Machine-learning estimates, not calculations

| compound | method | remark | result |
|---|---|---|---|
| cubic PdGa(100) grown on orthorhombic NiB(111) | surrogate r2SCAN+rVV10 | - | interface separation energy 2.2 J/m2 |
| tetragonal Cu2ZnGeSe4(001) grown on cubic GaP(110) | surrogate r2SCAN+rVV10 | - | interface separation energy 0.58 J/m2 |
| Cmcm Pd3Te2(010) on Fd-3m LaPt2(100) | surrogate r2SCAN+rVV10 | - | interface separation energy 3.09 J/m2 |
| P-3m1 ZrTe2(0001) on P2/c ZnWO4(010) | surrogate r2SCAN+rVV10 | this method failed a lab check: work of separation | interface separation energy 0.32 J/m2 |
| cubic YRh2(111) grown on tetragonal V3S(101) | surrogate r2SCAN+rVV10 | - | interface separation energy 3.01 J/m2 |
| P63/mmc NbSe2(0001) on Fm-3m Mg2Ge(111) | surrogate r2SCAN+rVV10 | this method failed a lab check: work of separation | interface separation energy 0.99 J/m2 |
| cubic Nb3Ge(111) grown on rhombohedral Sb2Te3(0001) | surrogate r2SCAN+rVV10 | this method failed a lab check: work of separation | interface separation energy 2.41 J/m2 |
| cubic HfC(100) grown on cubic NbN(100) | surrogate r2SCAN+rVV10 | - | interface separation energy 4.02 J/m2 |
| Pt(111) on Zr-ended SrZrO3(101) (orthorhombic perovskite structure) | surrogate r2SCAN+rVV10 | this method failed a lab check: a work of adhesion's change between two substrates | work of interfacial separation per unit area 1.43 J/m2 |
| orthorhombic CoB(001) grown on hexagonal Hf(10-10) | surrogate r2SCAN+rVV10 | - | interface separation energy 6.49 J/m2 |
| cubic Cu(110) grown on tetragonal SrMoO4(101) | surrogate r2SCAN+rVV10 | this method failed a lab check: work of separation | interface separation energy 0.76 J/m2 |
| cubic HfO2(110) grown on cubic BN(110) | surrogate r2SCAN+rVV10 | - | interface separation energy 2.49 J/m2 |
| hexagonal ZrNi3(0001) grown on orthorhombic BaAg2(011) | surrogate r2SCAN+rVV10 | - | interface separation energy 2.05 J/m2 |
| tetragonal CuPN2(101) grown on cubic PbTe(100) | surrogate r2SCAN+rVV10 | - | interface separation energy 1.42 J/m2 |
| hexagonal Co(0001) grown on tetragonal Nb21S8(100) | surrogate r2SCAN+rVV10 | - | interface separation energy 3.64 J/m2 |
| hexagonal Mg(0001) grown on tetragonal Zr3Te(101) | surrogate r2SCAN+rVV10 | - | interface separation energy 1.61 J/m2 |
| P6/mmm AlB2(0001) on Pm-3n Nb3Te(100) | surrogate r2SCAN+rVV10 | - | interface separation energy 3.83 J/m2 |
| P63/mmc Tl(0001) on P63/mmc K3Bi(0001) | surrogate r2SCAN+rVV10 | this method failed a lab check: work of separation | interface separation energy 0.5 J/m2 |
| orthorhombic CoGe2(110) grown on cubic NaCl(110) | surrogate r2SCAN+rVV10 | this method failed a lab check: work of separation | interface separation energy 0.64 J/m2 |
| orthorhombic PtSi(011) grown on tetragonal V3S(110) | surrogate r2SCAN+rVV10 | - | interface separation energy 2.86 J/m2 |
| tetragonal Pa(110) grown on orthorhombic TlF(100) | surrogate r2SCAN+rVV10 | this method failed a lab check: work of separation | interface separation energy 1.33 J/m2 |
| cubic NiSi2(111) grown on orthorhombic Nb3B4(001) | surrogate r2SCAN+rVV10 | - | interface separation energy 3.97 J/m2 |
| orthorhombic Pt2Ge3(201) grown on cubic Ta3Al2C(100) | surrogate r2SCAN+rVV10 | - | interface separation energy 3.34 J/m2 |
| Cr(110) on Pd2Si(0001) (Fe2P structure) | surrogate r2SCAN+rVV10 | this method has passed no lab check, and failed one on pairs that react | work of interfacial separation per unit area 3.33 J/m2 |
| tetragonal Ta3B2(111) grown on cubic Rh2P(111) | surrogate r2SCAN+rVV10 | - | interface separation energy 3.9 J/m2 |
| cubic TbTe(100) grown on tetragonal Ti4O5(100) | surrogate r2SCAN+rVV10 | - | interface separation energy 1.57 J/m2 |
| cubic GaSb(100) grown on tetragonal BaHCl(001) | surrogate r2SCAN+rVV10 | - | interface separation energy 0.43 J/m2 |
| Pnma LaGaO3(100) on F-43m ZnSe(110) | surrogate r2SCAN+rVV10 | - | interface separation energy 1.29 J/m2 |
| hexagonal Zr5Al3C(10-10) grown on cubic MgCu2(110) | surrogate r2SCAN+rVV10 | - | interface separation energy 2.98 J/m2 |
| P-3m1 La2O2Se(01-11) on P42/mnm GeO2(110) | surrogate r2SCAN+rVV10 | - | interface separation energy 0.86 J/m2 |
| rhombohedral LaAlO3(10-14) grown on rhombohedral NdAlO3(10-14) | surrogate r2SCAN+rVV10 | - | interface separation energy 3.67 J/m2 |
| rhombohedral Sr3V2O8(01-12) grown on monoclinic HfZrO4(001) [ferroelectric hafnia (100)] | surrogate r2SCAN+rVV10 | - | interface separation energy 1.14 J/m2 |